Properties predicted by machine learning for possibly hypothetical materials (not first-principles results):

With ML-DFT-r2SCAN, we obtain for the (001) surface of Ag3Pd in Pmmn an adsorption energy of Cl by r2SCAN of -0.86 eV.
With an ML model of the study of adsorption in HSE06 (starting from r²SCAN's structures), we obtain for a (11-1)-oriented surface of monoclinic Bi2O6SnZn in P2_1/c an adsorption energy of H by HSE06 of 0.03 eV.
With ML-DFT-r2SCAN, we obtain for a (10-1)-oriented surface of triclinic Ba2Ge9La5N9 in P1 an adsorption energy of CH3 by r2SCAN of 0.06 eV.
Calculations on a (112)-oriented surface of tetragonal Co4Fe3Si in P4/mmm with ML-RPBE yield an adsorption energy of H by RPBE of -0.55 eV.
With ML-DFT-r2SCAN, we obtain for a (105)-oriented surface of tetragonal Fe7Ir24Li in I4/mmm an adsorption energy of O by r2SCAN of -0.28 eV.
Calculations on the (130) surface of Th6Nb3In4SnC3 in Cmcm with ML-DFT-r2SCAN yield an adsorption energy of NH2 by r2SCAN of -1.77 eV.
Calculations on a (102)-oriented surface of tetragonal Ca2Ir2Se in P4/mbm with ML-BEEF-vdW, on RPBE's structures yield an adsorption energy of O by BEEF-vdW of -1.04 eV.
Calculations on a (0001)-oriented surface of rhombohedral InO2Si3Sn in R-3m with ML-RPBE yield an adsorption energy of CO by RPBE of -0.03 eV.